Compound  Space group  Method  Remark  Result
Cd3AsI2Cl  Pm  ML-r2SCAN+rVV10  -  average electron effective mass 0.197 m₀
Zr5Si3/BP(001) contact  -  ML-r2SCAN meta-GGA  -  interfacial energy 0.95 J/m2
orthorhombic ThY4N(101)  No. 74  ML-r2SCAN meta-GGA  -  work function Φ 3.39 eV
non-crystalline Sn0.62Al0.29Mg0.09Ox  -  ML-r2SCAN+rVV10  a learned potential made the glass  formation energy per atom -2.20 eV/atom